Crystal & Symmetry & Case & Method & Remark & Result \\
\hline
amorphous Si$_{26.7}$La$_{4.2}$B$_{3.8}$O$_{65.3}$ & - & - & ML-r²SCAN with HSE06's shift & a learned potential made the glass; this method failed a lab check & predicted E$_g$ (Tauc) 6.7 eV \\
Be$_5$Fe$_5$Mo$_6$Ru$_4$ & I4mm, tetragonal & (001)-oriented surface & ML-r²SCAN & - & surface energy γ 2.5 J m⁻² \\
chlorspodiosite (Ca$_2$(PO$_4$)Cl) & - & diffusion of interstitial Ca, ion charge: 2, path: the easiest & ML-HSE06 on a learned potential's paths & - & diffusion energy barrier 0.9 eV \\
Cs2TlCa2F7 & I4/mmm & - & ML-r²SCAN & - & m$_e$* 0.9 m_e \\